Values estimated by a neural network (not simulated directly):

ML-r2SCAN+rVV10 run on Ca5Zn15Te12O8 (space group I-42m) finished: estimated band gap with spin-orbit coupling = 1.22 eV
ML-r2SCAN run on Ti4MgPt3 (space group Pmmm) finished: estimated band gap with spin-orbit coupling = 0.00 eV
ML-r2SCAN run on Pd8Rh3 (space group R-3c) finished: estimated band gap with spin-orbit coupling = 0.00 eV
ML-r2SCAN+rVV10 run on RbCsSn2Br6 (space group R3) finished: estimated band gap with spin-orbit coupling = 1.38 eV
ML-r2SCAN run on Ba2Au4Ta3In (space group P-4m2) finished: estimated band gap with spin-orbit coupling = 0.00 eV
ML-HSE06 run on SnYCuSe2S (space group Cmcm) finished: estimated band gap with spin-orbit coupling = 1.73 eV
ML-HSE06 run on BiTaS4 (space group I-4) finished: estimated band gap with spin-orbit coupling = 1.58 eV
ML-r2SCAN run on Sc3SiN (space group Cmmm) finished: estimated band gap with spin-orbit coupling = 0.01 eV
ML-r2SCANh run on NaVO3 (space group R-3) finished: estimated band gap with spin-orbit coupling = 3.78 eV
ML-HSE06 run on AlCo4Ge5As2N7 (space group P2_1/m) finished: estimated band gap with spin-orbit coupling = 0.92 eV
ML-r2SCAN run on PdGaMoO6 (space group P-31c) finished: estimated band gap with spin-orbit coupling = 0.02 eV
ML-GW (G0W0 from r2SCAN) run on Mg5Cd2P6 (space group P1) finished: estimated band gap with spin-orbit coupling = 1.61 eV
ML-r2SCAN run on Sr2In6Si3Au (space group C2/m) finished: estimated band gap with spin-orbit coupling = 0.00 eV
ML-HSE06+D3 run on CuCd2AlS4 (space group I-42m) finished: estimated band gap with spin-orbit coupling = 2.34 eV
ML-r2SCAN+rVV10 run on Ba4U2Ti2Fe5S20 (space group Cmmm) finished: estimated band gap with spin-orbit coupling = 0.10 eV
ML-r2SCAN run on Y2Al3SbPt3 (space group C2/m) finished: estimated band gap with spin-orbit coupling = 0.00 eV